Estimates for ideal, clean interfaces

1. P-6m2 NbN(10-11) on I4/mmm In(001): estimated r2SCAN+rVV10 separation work 2.5 J/m²
2. lead fluoride (110) grown on zinc telluride (100): estimated r2SCAN+rVV10 separation work 0.6 J/m²